Values estimated by a neural network for real and hypothetical materials (not simulated directly)

Cr4Si2O7Br2 [Pc] by ML-r2SCAN+U and HSE06 => static dielectric constant 8.0
HfSi2 [Cmcm], Hf/Si site exchange, charge: 0 by ML-r2SCAN => energy to exchange two nearby atoms 3.51 eV
Ag(001) on MgF2(101) (rutile structure) by ML-r2SCAN+rVV10 with HSE06 band edges => electron barrier 2.90 eV
AgInAs2O7 [C2/c] by ML-r2SCAN => bulk modulus 82 GPa
Cs2PbGe [C2] by ML-r2SCAN and r2SCAN+rVV10 => electronic permittivity 7.92
P-3m1 Sc2C(0001) on Pnma SrZnO2(001) by ML-r2SCAN+rVV10 with HSE06 band edges (remark: this method failed a lab check) => electron barrier 0.30 eV
Be(0001)/SrF2(111) stack by ML-r2SCAN+rVV10 with HSE06 band edges => electron barrier 3.60 eV
La3Al3ZnTe8S2 [P63], vanadium-for-Zn substitution by ML-HSE06 (remark: further charges may be stable) => transition level above valence band (+1/0) 0.67 eV